Machine-learned estimates follow: all values approximate what the named method would give, and none is a calculation or measurement. Some random noise has been added.

Q: What is the ML-HSE06 binding energy (neutral pair relative to its separate neutral parts, positive if bound) for the As_Si substitutional defect and a single Re atom replacing Si in adjacent positions in the SiGe, ordered as zinc blende (the real alloy is random) lattice? A: about 1.6 eV.
The ML-r2SCAN value of the bulk-to-interface segregation energy for Hf2Cu on Si(001) with the C-on-Si substitution at the interface (remark: an idealized interface) is -0.40 eV.
Using ML-r2SCAN+rVV10, we find that the work of adhesion (energy per area to part the interface into relaxed surfaces, leaving the impurity where the energy is lower) for Al3Sc(111) bonded to B-ended VB2(0001) (aluminium diboride structure) with 4.3 atoms/nm² of H in between (remark: this method has passed no lab check, and failed one on pairs that react) is about 2.51 J/m2.
Checked the ML-r2SCAN bulk-to-interface segregation energy for an interstitial Zr atom at the buried interface of Nb3Ge-covered Ge(110) (remark: an idealized interface) and got -2.9 eV.
For the total complex binding energy (summed formation energies of the neutral constituents minus that of the neutral cluster) for the Ga3SiV cluster in Ge (Fd-3m), the ML-HSE06 value is about 1.7 eV.
With exchange and correlation described by ML-HSE06, the pairwise binding energy for the nearest-neighbour pair of substitutional Si on the Te site and a single Mo interstitial in zinc-blende CdTe (remark: all defects neutral) is 2.73 eV.
The ML-HSE06 data give the neutral binding energy (referenced to the two isolated neutral defects, positive if pairing is favoured) for the 1NN complex of N at an interstitial site with the Re_N substitutional defect in Si2N2O as 4.3 eV.
ML-r2SCAN predicts the relaxed interfacial work of separation for an interface holding H impurities at 9.8e14 cm⁻² between Co(0001) and MoSi2(001) (molybdenum disilicide structure) (remark: not checked against measurements) to be about 2.9 J/m2.
The ML-HSE06 result for the defect-defect binding energy of tetragonal SrTiO3 containing Au occupying one Ti site and a single Al interstitial as nearest neighbours (remark: all defects neutral) is 6.19 eV.
The predicted film-substrate work of separation (including relaxation, with the impurity remaining on the surface where it is more stable) for an interface holding 1.2e15 F atoms per square centimetre between Ca(111) and Ti-ended 211 MAX-type Ti2AlC(0001) (remark: not checked against measurements), using ML-r2SCAN, is 0.93 J/m2.
System: interstitial Cu directly beside interstitial Mn in SiGe (remark: all defects neutral); functional: ML-HSE06; pair binding energy: about 0.8 eV.
With ML-HSE06, the defect-defect binding energy for a single F atom replacing Te with Co at a site normally held by Zn as its nearest neighbour in ZnTe (F-43m) (remark: all defects neutral) is about 0.5 eV.
Going by ML-r2SCAN, the solute segregation energy (energy with the dopant at its preferred interface site less that with it in the semiconductor) for an interstitial H atom placed at the Ni-on-Si(001) interface (remark: an idealized interface) should be -1.0 eV.
This section concerns substitutional P at the Sr5Ge3/SiGe(001) interface (remark: an idealized interface), whose segregation energy (best interface site versus semiconductor bulk, negative values favour pile-up) in ML-r2SCAN is -0.6 eV.
In ML-r2SCAN, the segregation energy (energy change on moving the dopant from inside the semiconductor to its most stable interface site) associated with the NbSn2 (relaxed from COD 1528219)/SiGe(110) interface with Zn substituting for Si (remark: an idealized interface) is -1.5 eV.
If ML-HSE06 is used for interstitial Cl paired with one Ag atom in an interstitial position at nearest-neighbour distance in Si, the resulting binding energy (drop in energy from two distant neutral defects to one neutral pair) is about 0.9 eV.
